Estimates for ideal, clean interfaces

LaAlO3(110) (Pm-3m) on a BaNiO3(10-10) (P63/mmc) substrate
functional: estimated r²SCAN+rVV10
ideal work of separation: 0.98 J/m2

R-3m Y2C(0001) on R-3m MoB2(10-11)
functional: estimated r²SCAN+rVV10
ideal work of separation: 3.37 J/m2

P-3m1 Sc2C(0001) on Fm-3m Pd(110)
functional: estimated r²SCAN+rVV10
ideal work of separation: 4.56 J/m2

Zn(0001)–IrSi(011) (MnP structure) interface
functional: estimated r²SCAN+rVV10
remark: this method has passed no lab check, and failed one on pairs that react
ideal work of separation: 1.99 J/m2

B13C2(0001) (R-3m) on a VTc(111) (Pm-3m) substrate
functional: estimated r²SCAN+rVV10
ideal work of separation: 4.3 J/m2

P-62m Pt2Ge(10-10) on Fm-3m Rh(110)
functional: estimated r²SCAN+rVV10
ideal work of separation: 4.08 J/m2

PrH2(111) (Fm-3m) on a MgSb2O6(100) (P42/mnm) substrate
functional: estimated r²SCAN+rVV10
remark: this method failed a lab check: work of separation
ideal work of separation: 3.11 J/m2

Nb4O5(100) (P42/nmc) on a ScB2(10-11) (P6/mmm) substrate
functional: estimated r²SCAN+rVV10
ideal work of separation: 3.03 J/m2

V3Sb(110) (Pm-3n) on a BaCl2(100) (Pnma) substrate
functional: estimated r²SCAN+rVV10
remark: this method failed a lab check: work of separation
ideal work of separation: 0.91 J/m2

AuBr(001) (P42/ncm) on a K2MgH4(001) (I4/mmm) substrate
functional: estimated r²SCAN+rVV10
ideal work of separation: 0.22 J/m2

Ti2GaC(10-10) (P63/mmc) on a CrSi2(10-10) (P6222) substrate
functional: estimated r²SCAN+rVV10
remark: this method failed a lab check: work of separation
ideal work of separation: 3.77 J/m2

P4/mbm Nb3Si2(111) on F-43m ScPdSb(110)
functional: estimated r²SCAN+rVV10
remark: this method failed a lab check: work of separation
ideal work of separation: 2.56 J/m2

CoPt(001) (P4/mmm) on a SiSe2(110) (Ibam) substrate
functional: estimated r²SCAN+rVV10
remark: this method failed a lab check: work of separation
ideal work of separation: 1.26 J/m2

Zn(0001)–CaWO4(112) (scheelite structure) interface
functional: estimated r²SCAN+rVV10
remark: this method failed a lab check: a work of adhesion's change between two substrates
ideal work of separation: 0.41 J/m2

RuGe(110) (P213) on a Ca2SnO4(101) (Pbam) substrate
functional: estimated r²SCAN+rVV10
ideal work of separation: 1.25 J/m2

Y2Ti2O7(100) (Fd-3m) on a BaS3(001) (P-421m) substrate
functional: estimated r²SCAN+rVV10
ideal work of separation: 0.85 J/m2

CdSnP2(100) (I-42d) on an AlInP2(100) (P-4m2) [zincblende (110)] substrate
functional: estimated r²SCAN+rVV10
ideal work of separation: 1.11 J/m2

NdTe(100) (Fm-3m) on a TaRu(110) (P4/mmm) substrate
functional: estimated r²SCAN+rVV10
ideal work of separation: 2.25 J/m2

HfN(100) (Fm-3m) on a Ti2GaC(0001) (P63/mmc) substrate
functional: estimated r²SCAN+rVV10
ideal work of separation: 2.7 J/m2

AlInAs2(112) (P-4m2) [zincblende (110)] on a Ba2CaWO6(112) (I4/m) substrate
functional: estimated r²SCAN+rVV10
ideal work of separation: 1.26 J/m2

Sn(100)–HfSi(111) (FeB structure) interface
functional: estimated r²SCAN+rVV10
remark: this method has passed no lab check, and failed one on pairs that react
ideal work of separation: 1.62 J/m2

Co2FeSi(111) (Fm-3m) on a K2MgH4(001) (I4/mmm) substrate
functional: estimated r²SCAN+rVV10
remark: this method failed a lab check: work of separation
ideal work of separation: 0.84 J/m2

W2B(211) (I4/mcm) on a SrTiO3(100) (Pm-3m) substrate
functional: estimated r²SCAN+rVV10
remark: this method failed a lab check: work of separation
ideal work of separation: 2.28 J/m2

MoN(10-10) (P63mc) on a Co2FeAl(110) (Fm-3m) substrate
functional: estimated r²SCAN+rVV10
ideal work of separation: 3.79 J/m2